Formula	Functional	VBO (SrSb2O6 relative to GeS) [eV]
SrSb2O6 (10-12)/GeS (100) interface	ML-r²SCAN+rVV10 with HSE06 band edges	-3.6